Values estimated by a neural network for materials that may not exist (not first-principles results).

When the BaF<sub>2</sub>(110) (fluorite type)/Ni(111) interface is calculated with ML-r2SCAN+rVV10 with HSE06 band edges, the electron barrier is 3.7 eV.
We ran an ML model of a dielectric-dependent hybrid+SOC on BaTi0.5Ge0.5O3/KTaO3 on LaAl0.25Sc0.75O3(001) (remark: this method failed a lab check) and found that its hole barrier from the first layer into the second is 0.3 eV.
We ran ML-r2SCAN+rVV10 on BiCa3Br3 (Pm) and found that its bulk modulus is 23 GPa.
We ran ML-r2SCAN+rVV10 on tetragonal lanthanum indium telluride (La<sub>3</sub>In<sub>5</sub>Te<sub>12</sub>) (#111) and found that its formation energy is -1.0 eV/atom.
When the (101) face of tetragonal Sr<sub>4</sub>In<sub>2</sub>Te<sub>2</sub>S<sub>5</sub> (#127) (from the bulk band edges) is calculated with ML-HSE06, the ionization potential is 5.5 eV.
We ran ML-r2SCAN and r2SCAN+rVV10 on monoclinic Mg<sub>9</sub>MnBi<sub>4</sub>Te<sub>6</sub>Se<sub>4</sub> (#12) and found that its static dielectric constant is 27.
When orthorhombic Cs<sub>2</sub>Sr<sub>2</sub>GdScTe<sub>4</sub>S<sub>2</sub> (#63) is calculated with ML-r2SCAN+rVV10, the predicted band gap is 1.4 eV.
We ran ML-r2SCAN on hexagonal Ta-Ti-Mn-W compound Ta<sub>4</sub>TiMn<sub>4</sub>W<sub>10</sub> (#176) and found that its predicted band gap is 0.0 eV.
When the neutral Ti vacancy (V<sub>Ti</sub>) in tetragonal Si<sub>2</sub>TiIr<sub>5</sub>B<sub>2</sub> (#127) (titanium-rich environment) is calculated with ML-r2SCAN, the formation energy is 1.9 eV.
We ran ML-r2SCAN+rVV10 on KAmS2 (R-3m) and found that its predicted band gap is 0.0 eV.
We ran ML-r2SCAN, quasi-harmonic to first order on orthorhombic Pr-Mg-Hf compound Pr<sub>24</sub>Mg<sub>7</sub>Hf (#62) and found that its mean linear thermal expansion at 300 K by r2SCAN is 12 10⁻⁶/K.
When the MoB<sub>2</sub>(01−12) (rhombohedral MoB<sub>2</sub> type)/Ca(111) interface is calculated with ML-r2SCAN+rVV10 (remark: this method failed a lab check), the work of separation is 2.6 J/m².
When CaGa<sub>4</sub>O<sub>7</sub>(100) with an Ir(111) overlayer is calculated with ML-r2SCAN+rVV10 (remark: this method failed a lab check), the work of separation is 2.1 J/m².
When Ni and Pd on each other's sites in hexagonal La-Ga-Ni-Pd compound La<sub>3</sub>Ga<sub>6</sub>Ni<sub>3</sub>Pd<sub>5</sub> (#180) (charge: 0) is calculated with ML-r2SCAN, the energy to exchange two nearby atoms is 0.1 eV.
We ran ML-r2SCAN on the (112) face of tetragonal barium iron nickel nitride (Ba<sub>2</sub>FeNiN<sub>2</sub>) (#136) and found that its work function is 2.3 eV.
We ran ML-HSE06 on monoclinic cerium titanium oxide (CeTi<sub>7</sub>O<sub>16</sub>) (#8) and found that its predicted band gap is 3.6 eV.
When hexagonal Mo<sub>3</sub>Se<sub>4</sub>S<sub>2</sub> (#187) is calculated with ML-r2SCAN+rVV10 (remark: without LO-TO splitting), the highest zone-center phonon is 446 cm-1.
We ran ML-r2SCAN+rVV10 on the (001) face of tetragonal sodium niobium nitride (NaNbN<sub>2</sub>) (#122) and found that its surface energy is 2.0 J/m2.
When Cs7BeHgSbTe4 (C2/c) is calculated with ML-HSEsol, the predicted band gap is 2.0 eV.
When LaAu2Al9 (I41/amd) is calculated with ML-r2SCAN, the bulk modulus is 94 GPa.
We ran ML-r2SCAN+rVV10 on the MgO(110) (rock salt type)/K(110) interface (remark: this method failed a lab check) and found that its work of separation is 0.8 J/m².
We ran ML-r2SCAN+rVV10 on triclinic C<sub>15</sub>H<sub>16</sub>O<sub>4</sub>S (#2) and found that its formation energy is -0.2 eV/atom.
We ran ML-r2SCAN on the neutral Te vacancy (V<sub>Te</sub>) in tetragonal Sn<sub>16</sub>Ge<sub>4</sub>Te<sub>7</sub>Se (#122) (tellurium-rich environment) and found that its formation energy is 2.0 eV.
When Nb replacing Hf (Nb<sub>Hf</sub>) in orthorhombic hafnium tin oxide (HfSnO<sub>4</sub>) (#30) is calculated with ML-r2SCAN with HSE06 band edges (remark: further charges may be stable), the transition level above valence band (+1/0) is 3.8 eV.